crystal  symmetry  theory  remark  result
monoclinic C8H8OS2  P21  ML-r2SCAN + SOC  -  valence-band spin-splitting coefficient α 0.040 eV Å
Rb2MnI2Br4  I4/mmm  ML-r2SCAN+U+rVV10  -  energy distance to the next-lowest conduction band with the same spin orientation 0.2 eV
Bi(0001)/Mo2C(101) (ζ-Fe2N type) interface  -  ML-r2SCAN+rVV10  this method failed a lab check  adhesion energy W_ad (capped at twice the metal's surface energy) 0.6 J m⁻²
La8AsSe4S3  R-3m  ML-r2SCAN+rVV10  -  average sound velocity 2.9 km s⁻¹